Within ML-DD-RSH-CAM with spin-orbit coupling, C₄H₁₃GaN₂ in P1̄, No. 2 is found to have a predicted Eg of 8.12 eV.

Within ML-HSE06, CuCo2Te4 in Fd-3m is found to have a predicted Eg of 0.00 eV.

Within ML-HSE06, Cs₂AlOHF₅ in C2/m, No. 12 is found to have a predicted Eg of 6.94 eV.

Within ML-HSE06, AcPoCl in P6₃mc, No. 186 is found to have a predicted Eg of 2.26 eV.

Within ML-HSE06, yttrium magnesium carbide (Y₃Mg₃C) in P3̄, No. 147 is found to have a predicted Eg of 0.00 eV.

Within ML-HSE06, zirconium selenide (Zr₃Se₄) in P6̄m2, No. 187 is found to have a predicted Eg of 0.00 eV.

Within ML-HSE06, Rb₂PtAs₂S₆ in P3m1, No. 156 is found to have a predicted Eg of 1.71 eV.

Within ML-HSE06, ordered RbBr₀.₈Cl₀.₂ in Immm, No. 71 is found to have a predicted Eg of 5.57 eV.

SrLaMnGaO₆ in F4̄3m, No. 216 was studied in ML-HSE06, where its predicted Eg equals 2.90 eV.

Within ML-GW (G0W0 from r²SCAN), nickel hafnium oxide (NiHf₂O₆) in P4₂/mnm, No. 136 is found to have a predicted Eg of 1.65 eV.

calcium nickel oxide (CaNi₃O₄) in Pm3̄m, No. 221 was studied in ML-HSE06, where its predicted Eg equals 3.59 eV.

Within an ML model of an optimally tuned hybrid with spin-orbit coupling, lanthanum scandium nitride (LaScN₂) in R3̄m, No. 166 is found to have a predicted Eg of 0.72 eV.

Within ML-HSE06, magnesium indium aluminum selenide (MgInAlSe₄) in I4̄, No. 82 is found to have a predicted Eg of 2.84 eV.

Within ML-HSE06, Y₂LuCu₂Au₄O₁₂ in P2₁, No. 4 is found to have a predicted Eg of 2.18 eV.

Within ML-HSE06, UPu4S10 in I4/m is found to have a predicted Eg of 0.78 eV.

Within ML-GW (G0W0 from HSE06), lead cadmium oxide (PbCdO₃) in Pnma, No. 62 is found to have a predicted Eg of 1.14 eV.

Within ML-HSE06, Zr2Te3Se in P-3m1 is found to have a predicted Eg of 0.00 eV.

Within ML-HSE06, Au3NbSeS3 in R3m is found to have a predicted Eg of 1.80 eV.

Within ML-HSE06, cesium thallium indium telluride (Cs₂TlInTe₃) in P2₁3, No. 198 is found to have a predicted Eg of 2.32 eV.

Within ML-HSE06, potassium yttrium hafnium sulfide (KY₃Hf₂S₈) in C2, No. 5 is found to have a predicted Eg of 0.00 eV.

AgBiCuSbS₄ in Pmn2₁, No. 31 was studied in ML-HSE06, where its predicted Eg equals 1.57 eV.

Within ML-HSE06, pyrochlore Dy₂Ti₂O₇ (remark: 4f levels left out) is found to have a predicted Eg of 4.51 eV.

Bi₄AsSe₇ in P3̄m1, No. 164 was studied in ML-HSE06, where its predicted Eg equals 0.08 eV.

Within ML-HSE06, Cr₂GeO₅ in P1̄, No. 2 is found to have a predicted Eg of 4.24 eV.

PuICl in P3m1 was studied in ML-HSE06, where its predicted Eg equals 0.13 eV.

Sr3Cr2H2O5 in Immm was studied in ML-GW (G0W0 from r²SCAN), where its predicted Eg equals 3.36 eV.

molybdenum rhenium selenide (Mo₁₇ReSe₃₆) in P6̄m2, No. 187 was studied in ML-HSE06+D3, where its predicted Eg equals 0.77 eV.

Within ML-HSE06, lithium calcium oxide (Li₂Ca₃O₇) in P2₁/m, No. 11 is found to have a predicted Eg of 4.76 eV.

Within ML-HSE06, Ag2FeAlSe4 in Pmn21 is found to have a predicted Eg of 1.51 eV.

ruthenium gallium antimonide (RuGaSb) in Cmcm, No. 63 was studied in ML-HSE06, where its predicted Eg equals 0.00 eV.

Within ML-GW (G0W0 from r²SCAN), CsKAl intermetallic in R3̄m, No. 166 is found to have a predicted Eg of 0.91 eV.

Within ML-DD-RSH-CAM with spin-orbit coupling, CdAlON in P4/m, No. 83 is found to have a predicted Eg of 3.22 eV.